Estimated by a model fitted to DFT

surrogate DFT-HSE06 run on 4H-CSi (space group P63mc), As_C-F_i finished: pairing energy for (As_C-F_i)^•• from As_C^• + F_i^• (positive if bound) = -0.36 eV
ML-predicted DFT-HSE06 run on Si, P_Si-Si_i finished: pairing energy for (P_Si-Si_i)′ from P_Si^• + Si_i′ + e⁻ (positive if bound) = 1.51 eV
ML-predicted DFT-HSE06 run on diamond (C), Mg_C-F_i finished: pairing energy for (Mg_C-F_i)^× from Mg_C^• + F_i′ (positive if bound) = 3.26 eV
estimated DFT-HSE06 run on InGaZnO4 (space group P2/m), Re on Zn's site next to Zr on In's site, an ordered alloy finished: pairing energy for EF = Ev + Eg/2 (positive if bound) = -0.66 eV
ML-estimated DFT-HSE06 run on 2H-S2W, N_S-Ni_i finished: pairing energy for (N_S-Ni_i)^× from N_S′ + Ni_i^• (positive if bound) = 0.9 eV
surrogate DFT-HSE06 run on AlN, Li_Al-K_i finished: pairing energy for neutral pair from neutral constituents (positive if bound) = 5.9 eV
ML-estimated DFT-HSE06 run on ordered Hf0.5Zr0.5O2 (space group Pc), Ge_Hf-Sc_Hf, an ordered alloy finished: pairing energy for (Ge_Hf-Sc_Hf)′′′ from Ge_Hf′′ + Sc_Hf′ (positive if bound) = -0.14 eV
estimated DFT-HSE06 run on wurtzite BeO, C_O-Cl_i finished: pairing energy for (C_O-Cl_i)^••••• from C_O^•••• + Cl_i^• (positive if bound) = -0.92 eV